At the ML-HSE06 with spin–orbit coupling level, the AlPSb (Sb content 31.25%)/Al₀.₆₂₅Ga₀.₃₇₅As₀.₅P₀.₅ heterojunction, coherently strained to (001)-oriented GaAs (remark: this method failed a lab check) shows a valence band offset ΔEv (positive if lower in the second layer) of 0.36 eV.